Machine-learning estimates for known or invented materials (not first-principles results).

Compound & Space group & Case & Method & Result \\
\hline
rhombohedral Ru$_2$Ir$_4$AgGa$_6$In$_5$ & R3m, no. 160 & - & ML-DFT-r2SCAN & shear modulus 50 GPa \\
(11-24) hexagonal Ir$_7$La surface & P6/mmm, no. 191 & - & ML-DFT-r2SCAN & surface energy per unit area 2.17 J/m^2 \\
orthorhombic Sc$_5$P$_2$Te$_2$ & Cmce, no. 64 & Sc diffusion via vacancies, path: the easiest & ML-r²SCAN on a learned potential's paths & migration barrier 1.69 eV \\
(001) tetragonal GaCr$_8$C$_4$ surface & I4/m, no. 87 & - & ML-DFT-r2SCAN & work function Φ 4.37 eV \\